Machine-learning estimates, not calculations

Task: estimate the ML-estimated r²SCAN+rVV10 result for K(110) on TiO2-ended SrTiO3(001) (cubic perovskite structure) (remark: this method failed a lab check: a work of adhesion's change between two substrates).
Answer: interfacial cleavage energy 1.15 J/m²

Task: estimate the ML-estimated r²SCAN+rVV10 result for cubic YIr2(111) covered by D03 LaMg3(111).
Answer: work of separation (WoS) 3.78 J/m²

Q: What does ML-estimated r²SCAN+rVV10 give for TiSi2(001) [Fddd] covered by monoclinic Pd5B2(100)?
A: The work of separation (WoS) is 3.37 J/m².

Q: What does ML-estimated r²SCAN+rVV10 give for I4/mcm Mo5Si3(100) on P2/c ScNbO4(010) (remark: this method failed a lab check: work of separation)?
A: The work of separation (WoS) is 1.34 J/m².